Surrogate-model predictions (not calculations).

CrO2(110)/NdCd(110) junction
functional: ML-r2SCAN+rVV10
remark: this method failed a lab check
ideal work of separation (W_sep): 4.0 J m⁻²

R-3m Sr3V2O8(0001) on P213 RuSi(100)
functional: ML-r2SCAN+rVV10
remark: this method failed a lab check
ideal work of separation (W_sep): 1.1 J m⁻²

Fm-3m NiSi2(110) on P4/mmm FePt(001)
functional: ML-r2SCAN+rVV10
remark: this method failed a lab check
ideal work of separation (W_sep): 4.1 J m⁻²

Ac(110)/tetragonal HfO2(001) junction
functional: ML-r2SCAN+rVV10
remark: this method failed a lab check
ideal work of separation (W_sep): 1.6 J m⁻²

ZrSiSe(001)/Sr2Ge(001) junction
functional: ML-r2SCAN+rVV10
remark: this method failed a lab check
ideal work of separation (W_sep): 0.8 J m⁻²

K(100)/VB2(10-11) junction
functional: ML-r2SCAN+rVV10
remark: this method failed a lab check
ideal work of separation (W_sep): 1.1 J m⁻²

P63/mmc V2AlC(0001) on Fm-3m ZrN(100)
functional: ML-r2SCAN+rVV10
remark: this method failed a lab check
ideal work of separation (W_sep): 3.0 J m⁻²

Li(110)/AlInAs2(001) [zincblende (100)] junction
functional: ML-r2SCAN+rVV10
remark: this method failed a lab check
ideal work of separation (W_sep): 1.6 J m⁻²

Hf3Ge(100)/Bi4Si3O12(110) junction
functional: ML-r2SCAN+rVV10
remark: this method failed a lab check
ideal work of separation (W_sep): 3.5 J m⁻²

RbAu(110)/rhombohedral LaAlO3(0001) junction
functional: ML-r2SCAN+rVV10
remark: this method failed a lab check
ideal work of separation (W_sep): 0.8 J m⁻²

CuAl2(110)/Ca3GeO(121) junction
functional: ML-r2SCAN+rVV10
remark: this method failed a lab check
ideal work of separation (W_sep): 1.4 J m⁻²

I4/m Nb5Se4(110) on I-42d AgInS2(110)
functional: ML-r2SCAN+rVV10
remark: this method failed a lab check
ideal work of separation (W_sep): 0.8 J m⁻²

Fd-3m LaRh2(100) on Pbcn AlTaO4(010)
functional: ML-r2SCAN+rVV10
remark: this method failed a lab check
ideal work of separation (W_sep): 2.0 J m⁻²

AlGaN2(100) [wurtzite (11-20)]/Ge2Sb2Te5(0001) junction
functional: ML-r2SCAN+rVV10
remark: this method failed a lab check
ideal work of separation (W_sep): 0.4 J m⁻²

Sb2Te(0001)/6H SiC(0001)A junction, lattice match 2
functional: ML-r2SCAN+rVV10
remark: this method failed a lab check
ideal work of separation (W_sep): 2.1 J m⁻²

I41md TaP(001) on Fm-3m TiN(100)
functional: ML-r2SCAN+rVV10
remark: this method failed a lab check
ideal work of separation (W_sep): 3.0 J m⁻²

YCu5(10-10)/Ge2Sb2Te5(0001) junction
functional: ML-r2SCAN+rVV10
remark: this method failed a lab check
ideal work of separation (W_sep): 1.7 J m⁻²

Mg4Ta2O9(0001)/Cu3VS4(110) junction
functional: ML-r2SCAN+rVV10
remark: this method failed a lab check
ideal work of separation (W_sep): 1.0 J m⁻²

Bi2O3(010)/RbNdS2(10-14) junction, lattice match 2
functional: ML-r2SCAN+rVV10
remark: this method failed a lab check
ideal work of separation (W_sep): 0.6 J m⁻²

ScAlN2(100) [wurtzite (11-20)]/AlB2(10-11) junction
functional: ML-r2SCAN+rVV10
remark: this method failed a lab check
ideal work of separation (W_sep): 2.2 J m⁻²

In(101)/NaF(100) junction
functional: ML-r2SCAN+rVV10
remark: this method failed a lab check
ideal work of separation (W_sep): 0.3 J m⁻²

GaSb(111)B/TiO2(101) (I41/amd) junction
functional: ML-r2SCAN+rVV10
remark: this method failed a lab check
ideal work of separation (W_sep): 0.6 J m⁻²

P-4m2 Si3Ge(110) [diamond structure (100)] on Pnma Pt3Ge2(101)
functional: ML-r2SCAN+rVV10
remark: this method failed a lab check
ideal work of separation (W_sep): 2.8 J m⁻²

ScPt3(111)/Cs2HgO2(001) junction
functional: ML-r2SCAN+rVV10
remark: this method failed a lab check
ideal work of separation (W_sep): 0.4 J m⁻²